Neural-network predictions (not calculations).

We ran ML-r2SCAN on rhombohedral Sc2Cd3B5Pt6Rh9 in R32 and found that its bulk modulus B_0 is 208 GPa.

We ran ML-r2SCAN on monoclinic Ta5Ti6VSi2Ni in P2/c and found that its bulk modulus B_0 is 167 GPa.

When Sr3Ca4Sc12Se2O29 in P-1 is calculated with ML-r2SCAN, the bulk modulus B_0 is 136 GPa.

When PdGe4 in P4/nbm is calculated with ML-r2SCAN, the bulk modulus B_0 is 88 GPa.

We ran ML-r2SCAN+rVV10 on triclinic GeNbTe6 in P-1 and found that its bulk modulus B_0 is 26.6 GPa.

We ran ML-r2SCAN+U on cubic SrCr2CuO6 in Pm-3m and found that its bulk modulus B_0 is 213 GPa.

When Y5In2Ga in Pbam is calculated with ML-r2SCAN, the bulk modulus B_0 is 57 GPa.

When MnInSi in P21 is calculated with ML-r2SCAN, the bulk modulus B_0 is 76 GPa.